## Mg4CoPdRh2 (space group Immm)
ML-DFT (r2SCAN) results
ε2^inter(1.5 eV): 25

## Ag1 Al1 Ga1 P1 Se2 (space group P6_3/mmc)
ML-r2SCAN+rVV10 results
estimated Eg (direct): 0.9 eV

## Al1 Cu1 Ni1 Sr1 (space group P-43m)
ML-DFT (r2SCAN) results
Poisson's ratio (μ): 0.32

## Fe1 Mn3 Po4 (space group Pban)
ML-r2SCAN+rVV10 results
magnetization: 0.00 T

## O6 P2 Pd1 (space group Pmna)
ML-hybrid DFT (HSE06) results
electronic polarizability volume: 11 Å³ per formula unit

## Cu5 Ni5 Zn2 (space group P-3m1)
ML-DFT (r2SCAN) results
shear wave velocity: 2.7 km/s

## Co3 Pd2 Ti2 (space group R3)
ML-DFT (r2SCAN) results
Curie-Weiss temperature θCW: 728 K

## Al3 Ba1 Si1 (space group I4mm)
ML-DFT (r2SCAN) results
elastic modulus: 91 GPa

## HgIn2GeAs4 (space group I-42m)
ML-r2SCAN+rVV10 results
elastic modulus: 76 GPa

## LaNi2Al5 (space group Immm)
ML-DFT (r2SCAN) results
compressional wave velocity: 6.3 km/s

## B1 O7 Ru2 (space group P2_12_12)
ML-r2SCAN+rVV10 results
magnetization: 0.00 T

## CaOsSbF6 (space group Cm)
ML-r2SCAN+U+rVV10 results
d ln μ/d ln V of the magnetic moment μ: 0.1